These calculated values have been blurred a little, so none is exact

[approximate hybrid DFT (HSE06)] monoclinic hafnium oxide, Ba_Hf–N_O pair (remark: the host may rearrange around Ba_Hf–N_O(+3); the host may rearrange around Ba_Hf(0); the host may rearrange around N_O(+3)): binding energy (positive if they attract) (Ba_Hf(0) + N_O(+3) → Ba_Hf–N_O(+3)) = 3.13 eV
[approximate hybrid DFT (HSE06)] sinoite (disilicon dinitride oxide), B_Si–N_O pair: binding energy (positive if they attract) (B_Si(-1) + N_O(0) → B_Si–N_O(-1)) = 0.25 eV
[approximate hybrid DFT (HSE06)] diamond cubic Si (space group Fd-3m), Pt on Si's site next to S on Si's site: binding energy (positive if they attract) (Pt_Si(-1) + S_Si(+1) → Pt_Si–S_Si(0)) = 1.91 eV
[approximate hybrid DFT (HSE06)] α-quartz silica (space group P3_221), C_Si–Zr_Si pair: binding energy (positive if they attract) (C_Si(+1) + Zr_Si(0) → C_Si–Zr_Si(+1)) = 1.43 eV
[approximate hybrid DFT (HSE06)] InGaZnO4 (IGZO) (space group P2/m), V_In–V_O pair, an ordered alloy: binding energy (positive if they attract) (v_In(-2) + v_O(+2) → v_In–v_O(0)) = 1.92 eV
[approximate hybrid DFT (HSE06)] α-alumina (space group R-3c), Ga_Al–H_i pair: binding energy (positive if they attract) (between neutral defects) = 0.38 eV
[approximate hybrid DFT (HSE06)] argutite (germanium dioxide), As_Ge–Ga_Ge pair: binding energy (positive if they attract) (As_Ge(+1) + Ga_Ge(-1) → As_Ge–Ga_Ge(0)) = 0.64 eV
[approximate hybrid DFT (HSE06)] 4H-silicon carbide, Sc substitutional on Si neighboring a vanadium substitutional on Si: binding energy (positive if they attract) (Sc_Si(-1) + vanadium_Si(+1) → Sc_Si–vanadium_Si(0)) = 0.68 eV
[approximate hybrid DFT (HSE06)] diamond-cubic germanium (space group Fd-3m), C_Ge–P_Ge pair: binding energy (positive if they attract) (C_Ge(0) + P_Ge(+1) + e⁻ → C_Ge–P_Ge(0)) = 0.31 eV
[approximate hybrid DFT (HSE06)] tetragonal strontium titanate, F_O–V_Ti pair (remark: sensitive to the host's soft mode; the perfect host can distort, which the reference lacks; the host may rearrange around F_O–v_Ti(0); F_O–v_Ti can rearrange into a lower defect; the host may rearrange around v_Ti(0); v_Ti can rearrange into a lower defect): binding energy (positive if they attract) (between neutral defects) = 2.29 eV
[approximate hybrid DFT (HSE06)] beta-Si3N4 (space group P63/m), O on N's site next to a vacancy of N (remark: the host may rearrange around O_N(0)): binding energy (positive if they attract) (O_N(0) + v_N(-1) → O_N–v_N(-1)) = 1.8 eV
[approximate hybrid DFT (HSE06)] zinc-blende CdTe (space group F-43m), Ga on Cd's site next to Ga on Cd's site: binding energy (positive if they attract) (Ga_Cd(+1) + Ga_Cd(+1) → Ga_Cd–Ga_Cd(+2)) = -0.55 eV
[approximate hybrid DFT (HSE06)] zinc-blende gallium antimonide (space group F-43m), Be_Ga–V_Sb pair (remark: the host may rearrange around Be_Ga–v_Sb(-2); v_Sb(-1) can rearrange into a lower defect; v_Sb can rearrange into a lower defect): binding energy (positive if they attract) (Be_Ga(-1) + v_Sb(-1) → Be_Ga–v_Sb(-2)) = 0.37 eV
[approximate hybrid DFT (HSE06)] wurtzite beryllium oxide, Li_Be–Li_Be pair: binding energy (positive if they attract) (between neutral defects) = 0.23 eV
[approximate hybrid DFT (HSE06)] MgO (space group Fm-3m), Ga on Mg's site next to Sc on Mg's site: binding energy (positive if they attract) (Ga_Mg(-1) + Sc_Mg(0) → Ga_Mg–Sc_Mg(-1)) = 0.35 eV
[approximate hybrid DFT (HSE06)] CuAu-I ordered InGaAs2, S_As–H_i pair, an ordered alloy: binding energy (positive if they attract) (S_As(+1) + H_i(+1) + 2 e⁻ → S_As–H_i(0)) = 0.57 eV
[approximate hybrid DFT (HSE06)] anatase TiO2 (space group I41/amd), Al on Ti's site next to Nb on Ti's site: binding energy (positive if they attract) (between neutral defects) = 2.25 eV
[approximate hybrid DFT (HSE06)] α-gallium nitride, In_Ga–V_Ga pair (remark: In_Ga–v_Ga can rearrange into a lower defect): binding energy (positive if they attract) (between neutral defects) = 0.41 eV
[approximate hybrid DFT (HSE06)] 2H-aluminum nitride, Li_Al–O_N pair: binding energy (positive if they attract) (Li_Al(-2) + O_N(+1) → Li_Al–O_N(-1)) = 2.11 eV
[approximate hybrid DFT (HSE06)] HfSiO4 (hafnium silicate) (space group I4_1/amd), La_Hf–N_O pair (remark: La_Hf–N_O(+1) has rearranged away from the named sites; the host may rearrange around La_Hf–N_O(+1)): binding energy (positive if they attract) (La_Hf(-1) + N_O(+2) → La_Hf–N_O(+1)) = 0.93 eV
[approximate hybrid DFT (HSE06)] monoclinic ZrO2 (space group P21/c), Hf on Zr's site next to a vacancy of O: binding energy (positive if they attract) (Hf_Zr(0) + v_O(0) → Hf_Zr–v_O(0)) = -0.21 eV
[approximate hybrid DFT (HSE06)] c-indium oxide, N_O–Zr_In pair: binding energy (positive if they attract) (N_O(+1) + Zr_In(+1) → N_O–Zr_In(+2)) = 0.13 eV
[approximate hybrid DFT (HSE06)] HfZrO4 (HZO) (space group Pc), Ga_Hf–Y_Hf pair, an ordered alloy (remark: some electrons of Ga_Hf–Y_Hf(-4) may be the host's own; the host may rearrange around Ga_Hf–Y_Hf(-4); some electrons of Ga_Hf(-3) may be the host's own; the host may rearrange around Ga_Hf(-3)): binding energy (positive if they attract) (Fermi level at the conduction band's bottom) = -0.46 eV
[approximate hybrid DFT (HSE06)] zircon-type ZrSiO4, Al_Si–V_O pair: binding energy (positive if they attract) (Al_Si(0) + v_O(+2) → Al_Si–v_O(+2)) = 1.48 eV
[approximate hybrid DFT (HSE06)] zinc-blende gallium arsenide, Ga_As–V_As pair (remark: Ga_As–v_As can rearrange into a lower defect; v_As can rearrange into a lower defect): binding energy (positive if they attract) (Ga_As(-2) + v_As(+1) → Ga_As–v_As(-1)) = 0.82 eV
[approximate hybrid DFT (HSE06)] hexagonal boron nitride, Be_B–V_B pair (remark: Be_B–v_B can rearrange into a lower defect; v_B can rearrange into a lower defect): binding energy (positive if they attract) (Be_B(-1) + v_B(0) → Be_B–v_B(-1)) = 1.32 eV
[approximate hybrid DFT (HSE06)] 2H-molybdenum disulfide (space group P6_3/mmc), C_S–V_Mo pair (remark: C_S–v_Mo(-2) can rearrange into a lower defect; C_S–v_Mo can rearrange into a lower defect): binding energy (positive if they attract) (C_S(-1) + v_Mo(-1) → C_S–v_Mo(-2)) = 0.78 eV
[approximate hybrid DFT (HSE06)] C (space group Fd-3m), Al on C's site next to a vacancy of C: binding energy (positive if they attract) (Al_C(0) + v_C(0) → Al_C–v_C(0)) = 7.07 eV
[approximate hybrid DFT (HSE06)] wurtzite zinc oxide, Al_Zn–Cu_Zn pair: binding energy (positive if they attract) (Al_Zn(+1) + Cu_Zn(0) + e⁻ → Al_Zn–Cu_Zn(0)) = 0.55 eV